Machine-learning estimates for possibly hypothetical materials (not first-principles results)

We ran ML-r2SCAN meta-GGA on Sn4PtCa (Pmma) and found that its C66 is 24.6 GPa.

When Ga9In2Sc (P4/mmm) is calculated with ML-r2SCAN meta-GGA, the C66 is 17.2 GPa.

When BaSrSiS4 (P21/m) is calculated with ML-r2SCAN meta-GGA, the C66 is 13.4 GPa.

When Ga5Sb3Se3 (Pmm2) is calculated with ML-r2SCAN meta-GGA, the C66 is 13.6 GPa.

When Fe3Ru2Sr2 (C2/m) is calculated with ML-r2SCAN meta-GGA, the C66 is 24.3 GPa.

We ran ML-r²SCAN+U on Ni3(CoO3)2 (Pnnm) and found that its C66 is 106.0 GPa.

We ran ML-r2SCAN meta-GGA on W2Pt12GaMn2Li (P1) and found that its C66 is 105.5 GPa.

We ran ML-r2SCAN meta-GGA on ZrNa4O4 (P-1) and found that its C66 is 30.9 GPa.

We ran ML-r2SCAN meta-GGA on Sn4RhSr (Pmma) and found that its C66 is 36.1 GPa.

We ran ML-r2SCAN meta-GGA on Zn2Ir2Dy (I4/mmm) and found that its C66 is 58.0 GPa.

When AlNa4NH4 (Cmc2_1) is calculated with ML-r²SCAN+rVV10, the C66 is 18.2 GPa.

When RuZrO4 (I4_1md) is calculated with ML-PBEsol+U, the C66 is 27.2 GPa.

When Sc2FeP (Amm2) is calculated with ML-r2SCAN meta-GGA, the C66 is 90.8 GPa.

We ran ML-r²SCAN+rVV10 on Ti3Se3S (Cm) and found that its C66 is 54.5 GPa.

When Pt2Sc6C (P2_1/c) is calculated with ML-r2SCAN meta-GGA, the C66 is 35.4 GPa.

When BiSn2Sc5 (I4/mcm) is calculated with ML-r2SCAN meta-GGA, the C66 is 40.2 GPa.

We ran ML-r2SCAN meta-GGA on ZnCo4Sc5 (P4/mmm) and found that its C66 is 62.1 GPa.

When Au4PdBa2Ge3 (P-4m2) is calculated with ML-r2SCAN meta-GGA, the C66 is 14.5 GPa.

When Ga9Ag2Y3 (Immm) is calculated with ML-r2SCAN meta-GGA, the C66 is 53.4 GPa.

We ran ML-r2SCAN meta-GGA on WCuCoF (P4/nmm) and found that its C66 is 79.6 GPa.

When Zn2Ru2La2C (C2/m) is calculated with ML-r2SCAN meta-GGA, the C66 is 30.9 GPa.

We ran ML-r2SCAN meta-GGA on SrCrCoAs2 (I-4m2) and found that its C66 is 40.1 GPa.

We ran ML-r²SCAN+U on WVYLiO6 (P2_1) and found that its C66 is 80.4 GPa.

When TiTaBr (C2/m) is calculated with ML-r2SCAN meta-GGA, the C66 is 38.2 GPa.